Neural-network predictions for materials that may not exist

Task: estimate the ML model of a learned potential result for non-crystalline Si30.7Ti4.6O53.1N11.7.
Answer: density 2.49 g/cm³

Q: What does ML-r²SCAN+rVV10 give for Zn2SiS4 (space group C222_1) (temperature: 300)?
A: The mean lattice thermal conductivity with one isotope of each element at 300 K by the Boltzmann equation in r2SCAN is 11.2 W/(m K).

Q: What does ML-r2SCAN give for Co6ZnAl5 (space group Immm)?
A: The bulk modulus is 176 GPa.

Task: estimate the ML-HSE06 + SOC result for an In0.125Ga0.875As0.625Sb0.375/AlAs0.3125P0.375Sb0.3125 heterostructure on In0.6875Al0.3125P(001) (remark: this method failed a lab check).
Answer: electron barrier from the first layer into the second 0.13 eV

Task: estimate the ML-HSE06 result for Ti2GeTe2 (space group P-3c1).
Answer: estimated band gap 0.00 eV

Task: estimate the ML-r²SCAN+U result for Fe3AlO6(100) (space group Pna2_1).
Answer: surface energy 1.42 J/m2

Task: estimate the ML-r²SCAN+rVV10 result for In2IF (space group P2_1/m).
Answer: hole mass 0.35 m_e

Task: estimate the ML-r²SCAN+rVV10 result for non-crystalline Zn-Hf-Ga-P-O (cation ratio Zn:Hf:Ga:P = 33:28:27:12) (remark: a learned potential made the glass).
Answer: density 6.22 g/cm³

Task: estimate the ML-r²SCAN with HSE06's shift result for amorphous Al47Si40Ga13 oxide (remark: a learned potential made the glass; this method failed a lab check).
Answer: estimated Tauc gap 5.33 eV

Q: What does ML-r2SCAN give for a film of Pt on O-terminated diamond (110)?
A: The interface energy is 2.79 J/m².

Task: estimate the ML-r2SCAN result for a neutral N-site vacancy in Zr2MoN (space group P6_3/mmc) (N-rich).
Answer: formation energy 4.09 eV

Q: What does ML-r²SCAN+rVV10 give for Rb4MgP2 (space group R-3m)?
A: The bulk modulus is 16.3 GPa.

Task: estimate the ML-r²SCAN+U result for LiYVWO6 (space group Pc).
Answer: estimated band gap 1.14 eV

Task: estimate the ML model of a learned potential result for non-crystalline Ga-Sr-O (cation ratio Ga:Sr = 56:44).
Answer: density 4.28 g/cm³

Q: What does ML-r2SCAN give for PScO3 (space group R-3) (at 300 K)?
A: The isotopically pure lattice thermal conductivity is 9.9 W/(m K).

Q: What does ML-r²SCAN with HSE06 band edges give for C on O's site in SrGa2O4 (space group P21/c) (in the growth that favours it most) (remark: further charges may be stable)?
A: The formation energy with Fermi level in mid gap is 3.09 eV.

Q: What does ML-r²SCAN+rVV10 give for ordered In0.5Al0.5Cl2 (space group Pnma)?
A: The hole mass is 2.91 m_e.

Q: What does ML-r²SCAN+U and HSE06 give for Ca4BaF10 (space group C2221)?
A: The static dielectric constant is 8.5.

Task: estimate the ML-r2SCAN result for Sr3PtTe4 (space group P4/nmm).
Answer: plasma frequency 2.67 eV

Task: estimate the ML-r2SCAN result for GdCrGaRh5 (space group Cmcm).
Answer: bulk modulus 179 GPa

Task: estimate the ML-r²SCAN+rVV10 result for LiHgInSb2(02-21) (space group R3m).
Answer: surface energy 0.48 J/m2

Task: estimate the ML-r2SCAN result for RaAl2Se4 (space group I422) (at 300 K).
Answer: isotopically pure lattice thermal conductivity 2.51 W/(m K)

Task: estimate the ML-r2SCAN result for crystalline Zr3WC4 on amorphous HfO2 (remark: a learned potential made the glass; this method failed a lab check).
Answer: effective work function 4.03 eV

Task: estimate the ML model of a dielectric-dependent hybrid + SOC result for an Y0.5Bi0.5Al0.25In0.75O3/Ba0.5Sr0.5TiO3 heterostructure on BaSn0.25Ti0.75O3(001) (remark: this method failed a lab check).
Answer: hole barrier from the first layer into the second 0.51 eV